These calculated values have been blurred a little, so none is exact.

At the approximate r2SCAN with hybrid band edges level, the conduction band discontinuity (barrier for electrons) for amorphous Mg2Y2O5 on top of 1L WSe2 (remark: a learned potential made the glass; this method failed its lab check) is about 2.32 eV.
For 1L MoSe2 contacted by Co(10-10) (remark: this method failed a lab check: a barrier's change between two contacts, against spectra), the n-type barrier height expected from approximate r2SCAN+rVV10 with HSE06 band edges is 1.00 eV.
The entry for Au(111) on Ta2O5(111) (B-type pentoxide structure) records the approximate r2SCAN+rVV10 with HSE06 band edges n-type barrier height as about 1.87 eV.
Approximate r2SCAN with HSE06 band edges | LaSn3 on top of H-terminated diamond(001) (remark: this method failed its lab check) | n-type barrier height | 3.99 eV
Result for a film of PtTe2(0001) on UO2F2(0001) (remark: this method failed a lab check: a barrier's change between two metals on one substrate), approximate r2SCAN+rVV10 with HSE06 band edges level, n-type barrier height: 1.17 eV.
We consider 1L MoS2 contacted by As(01-12) (remark: this method failed a lab check: a barrier's change between two contacts, against spectra), for which the approximate r2SCAN+rVV10 with HSE06 band edges n-type barrier height is 0.03 eV.
Result for a film of NbSb2(20-1) on ZnAs(001) (remark: this method failed a lab check: a barrier's change between two metals on one substrate), approximate r2SCAN+rVV10 with HSE06 band edges level, n-type barrier height: 1.0 eV.
The approximate r2SCAN with HSE06 band edges result for the n-type barrier height of VSn2 on 6H-SiC(0001) (remark: this method failed its lab check) is 0.56 eV.
The n-type barrier height obtained with approximate r2SCAN with HSE06 band edges for Pd2Si on top of 6H-SiC(000-1) (remark: this method failed its lab check) is about 0.78 eV.
This section concerns ZrSi on top of Si(001), with interfacial Au (remark: this method failed its lab check), whose n-type barrier height in approximate r2SCAN with HSE06 band edges is 0.6 eV.
Next is NiAs2 on top of Si(111) (remark: this method failed its lab check), where approximate r2SCAN with HSE06 band edges puts the n-type barrier height at 0.31 eV.
With the approximate r2SCAN+rVV10 with HSE06 band edges functional, the n-type barrier height for a film of Hf(0001) on WO3(001) (remark: this method failed a lab check: a barrier's change between two metals on one substrate) works out to -1.27 eV.
The predicted n-type barrier height for a film of TaAs(101) on ScPO4(100) (remark: this method failed a lab check: a barrier's change between two metals on one substrate), using approximate r2SCAN+rVV10 with HSE06 band edges, is 1.9 eV.
